Approximate values from a learned model for possibly hypothetical materials (not simulated directly):

When amorphous HfZrAlYOxNy (Hf:Zr:Al:Y = 44:32:17:7, O:N = 54:46) is calculated with ML-r2SCAN with HSE06's shift (remark: a learned potential made the glass; this method failed a lab check), the predicted Tauc optical gap is 3.3 eV.
We ran ML-r2SCAN with HSE06's shift on amorphous Sc₀.₅₄Ti₀.₄₆O₁.₇₃ (remark: a learned potential made the glass; this method failed a lab check) and found that its predicted Tauc optical gap is 4.3 eV.
We ran ML-r2SCAN with HSE06's shift on amorphous SrZrNbOxNy (Sr:Zr:Nb = 50:45:5, O:N = 80:20) (remark: a learned potential made the glass; this method failed a lab check) and found that its predicted Tauc optical gap is 3.7 eV.
We ran ML-r2SCAN with HSE06's shift on amorphous Si53Al47 oxynitride with 83% N (remark: a learned potential made the glass; this method failed a lab check) and found that its predicted Tauc optical gap is 4.6 eV.
We ran ML-r2SCAN with HSE06's shift on amorphous Si₀.₄₈Ba₀.₄₅Hf₀.₀₇O₁.₅₅ (remark: a learned potential made the glass; this method failed a lab check) and found that its predicted Tauc optical gap is 5.9 eV.
When amorphous WScOxNy (W:Sc = 63:37, O:N = 65:35) is calculated with ML-r2SCAN with HSE06's shift (remark: a learned potential made the glass; this method failed a lab check), the predicted Tauc optical gap is 3.3 eV.
We ran ML-r2SCAN with HSE06's shift on amorphous Ge₀.₀₈Sb₀.₁₃Se₀.₇₉ (remark: a learned potential made the glass; this method failed a lab check) and found that its predicted Tauc optical gap is 1.4 eV.
When amorphous Ge12Te47As41 is calculated with ML-r2SCAN with HSE06's shift (remark: a learned potential made the glass; this method failed a lab check), the predicted Tauc optical gap is 0.7 eV.
When a-Al2O3-BaO-CaO-Nb2O5 (32.6 mol% BaO, 25.5 mol% CaO and 7.8 mol% Nb2O5, balance Al2O3) is calculated with ML-r2SCAN with HSE06's shift (remark: a learned potential made the glass; this method failed a lab check), the predicted Tauc optical gap is 5.0 eV.
When amorphous Ge30Te24Se41S5 is calculated with ML-r2SCAN with HSE06's shift (remark: a learned potential made the glass; this method failed a lab check), the predicted Tauc optical gap is 1.1 eV.
We ran ML-r2SCAN with HSE06's shift on amorphous Ge₀.₃₉Te₀.₃S₀.₃₁ (remark: a learned potential made the glass; this method failed a lab check) and found that its predicted Tauc optical gap is 0.8 eV.
We ran ML-r2SCAN with HSE06's shift on amorphous SiBAlOxNy (Si:B:Al = 50:39:11, O:N = 72:28) (remark: a learned potential made the glass; this method failed a lab check) and found that its predicted Tauc optical gap is 5.6 eV.
We ran ML-r2SCAN with HSE06's shift on amorphous Zn₀.₄₉Zr₀.₂₈Ga₀.₂₃O₁.₃₉₅ (remark: a learned potential made the glass; this method failed a lab check) and found that its predicted Tauc optical gap is 3.9 eV.
When amorphous SiHfAlOxNy (Si:Hf:Al = 43:36:21, O:N = 70:30) is calculated with ML-r2SCAN with HSE06's shift (remark: a learned potential made the glass; this method failed a lab check), the predicted Tauc optical gap is 4.4 eV.
We ran ML-r2SCAN with HSE06's shift on amorphous La₀.₆₈Hf₀.₂₅Sc₀.₀₇O₁.₆₂₅ (remark: a learned potential made the glass; this method failed a lab check) and found that its predicted Tauc optical gap is 5.2 eV.
We ran ML-r2SCAN with HSE06's shift on amorphous Al73As27 oxynitride with 20% N (remark: a learned potential made the glass; this method failed a lab check) and found that its predicted Tauc optical gap is 4.4 eV.